These calculated values have been blurred a little, so none is exact

## monoclinic HfO2 in P21/c, Si on Hf's site next to W on Hf's site
approximate HSE results
remark: some electrons of Si_Hf–W_Hf(-3) may be the host's own; some electrons of Si_Hf(-2) may be the host's own
E_bind (> 0 is attractive) for (Si_Hf–W_Hf)^3- from Si_Hf^2- + W_Hf^-: -0.43 eV

## Ga2O3 in C2/m, Ge migration by the vacancy mechanism, β-phase, on Ga's site, paired with a vacancy of Ga, charge -2
approximate r²SCAN results
ΔEm ([0 1 0] direction): 3.44 eV

## wurtzite AlN in P63mc, No. 186, substitutional silicon on the aluminum site next to a nitrogen vacancy
approximate HSE results
remark: Si_Al–v_N(-4) may not be converged
E_bind (> 0 is attractive) for (Si_Al–V_N)^4- from Si_Al^- + V_N^2- + e⁻: 2.9 eV

## cassiterite (SnO2), oxygen vacancy next to hydrogen at an interstitial site
approximate HSE results
remark: the atom fills the vacancy
E_bind (> 0 is attractive) for neutral defects: 0.74 eV

## zinc-blende InP in F-43m, Se on P's site next to a vacancy of P
approximate HSE results
remark: the host may rearrange around Se_P–v_P(0)
E_bind (> 0 is attractive) for neutral defects: -0.03 eV

## monoclinic ZrO2, substitutional calcium on the zirconium site next to substitutional titanium on the zirconium site
approximate HSE results
E_bind (> 0 is attractive) for (Ca_Zr–Ti_Zr)^2- from Ca_Zr^2- + Ti_Zr^0: 0.45 eV

## monoclinic ordered Hf0.5Zr0.5O2 in Pc, No. 7, substitutional tungsten on the hafnium site next to hydrogen at an interstitial site, an ordered alloy
approximate HSE results
E_bind (> 0 is attractive) for (W_Hf–H_i)^+ from W_Hf^0 + H_i^+: 0.09 eV

## zircon-type ZrSiO4 in I41/amd, No. 141, migration of the hydrogen interstitial, +1 charge state
approximate r²SCAN results
ΔEm ([0 0 1] direction): 0.37 eV